These calculated values have been blurred a little, so none is exact.

Entry for interstitial H adjacent to interstitial H in bixbyite yttrium oxide: approximate HSE06 binding energy (positive if they attract) (Fermi level at mid-gap) = about -0.31 eV.
The approximate r²SCAN result for the lowest energy found relative to the nearest pair (charge 0, 3.86 Å apart) of F on O's site next to N on O's site in theta-Al2O3 (C2/m) is 0.3 eV.
Density functional theory with approximate r²SCAN puts the unrelaxed work of separation for the crystalline Sc₃Hf/HfO₂ interface, with 7 O/nm² at the interface (remark: a learned potential made the glass) at 2.99 J/m².
For substitutional Te on the P site adjacent to interstitial H in zincblende gallium phosphide (F-43m, cubic) (remark: Te_P–H_i(+2) is lower with its parts further apart), approximate HSE06 gives the binding energy (positive if they attract) (Fermi level at the valence band's top) as -0.7 eV.
For reference, the approximate r²SCAN segregation energy at the deepest site for Ti with P in solid solution (600 K) is -0.96 eV.
The value we adopt for the approximate r²SCAN segregation energy (from the interior of In0.5Al0.5P) of Zn substituting for Al, Ga or In at the In₀.₅Al₀.₅P/In₀.₅Ga₀.₅P(001) interface (1.55×10¹⁴ per cm²) is -0.12 eV.
For a system consisting of substitutional C on the O site adjacent to substitutional La on the Hf site in ordered Hf₀.₅Zr₀.₅O₂ (Pc, monoclinic, an ordered alloy) (remark: C_O–La_Hf(+3) may not be converged), the approximate HSE06 metastable transition level below conduction band (+3/+2) is 2.1 eV.
According to approximate r²SCAN, the energy relative to the main interface site (in place of Ga, in the first atomic layer of GaAs) for Al- or Ga-site Si at the Al₀.₂₅Ga₀.₇₅As-on-GaAs(001) interface (1.56×10¹⁴ per cm²) equals about 0.0 eV.
